| Compound | Method | Remark | Estimated Tauc gap [eV] |
|---|---|---|---|
| a-Si0.82Y0.11Ge0.07O1.945 | ML-r2SCAN with HSE06's shift | a learned potential made the glass; this method failed a lab check | 6.42 |
| a-Hf0.46Ge0.42Sr0.12O1.88 | ML-r2SCAN with HSE06's shift | a learned potential made the glass; this method failed a lab check | 5.12 |
| a-Ta0.93Sr0.07O2.395 | ML-r2SCAN with HSE06's shift | a learned potential made the glass; this method failed a lab check | 4.67 |
| a-SiBOxNy (Si:B = 74:26, O:N = 70:30) | ML-r2SCAN with HSE06's shift | a learned potential made the glass; this method failed a lab check | 5.49 |
| a-As0.21Se0.72S0.07 | ML-r2SCAN with HSE06's shift | a learned potential made the glass; this method failed a lab check | 1.53 |
| a-Si0.11Sb0.58Te0.31 | ML-r2SCAN with HSE06's shift | a learned potential made the glass; this method failed a lab check | 0.36 |
| Ga0.41Al0.23Ge0.36 metallic glass | ML-r2SCAN with HSE06's shift | a learned potential made the glass; this method failed a lab check | 1.06 |
| amorphous Si74Nb17Ba7Y2 oxide | ML-r2SCAN with HSE06's shift | a learned potential made the glass; this method failed a lab check | 4.83 |
| a-Si0.45B0.37Ca0.18O1.635 | ML-r2SCAN with HSE06's shift | a learned potential made the glass; this method failed a lab check | 7.08 |
| amorphous Sn13Si5Se75Te7 | ML-r2SCAN with HSE06's shift | a learned potential made the glass; this method failed a lab check | 1.19 |
| a-Zr0.79La0.14Hf0.07O1.93 | ML-r2SCAN with HSE06's shift | a learned potential made the glass; this method failed a lab check | 5.15 |
| a-Ge0.4Si0.45Te0.15 | ML-r2SCAN with HSE06's shift | a learned potential made the glass; this method failed a lab check | 0.70 |